Estimates, from a fitted model

compound | ML-estimated bandgap [electronvolts]
Ge0.85Si0.15O2 (P4_32_12): 5.3
C4Ga4Si: 2.0
InNa2Se4Yb: 1.8
Y0.99Bi0.01AsS4: 2.3
Na4.9K0.1AgGe2Te7: 1.2
Al0.5In0.5Sb: 1.1
Ba2NaAg0.2Cu2.8S5 (C2/m): 0.47
I6Pb4Se: 2.1
AgGeInS4: 2.6
AgAlS4Sn: 2.3
Ba2GeSe2S2 (P21/m): 2.7
K4SiTe4: 2.3
Bi4ErO12Sc3: 3.1
K3Sb2Sm: 0.9
Gd2O8Pd3Pt (P-1): 1.4
carbon diselenide: 3.1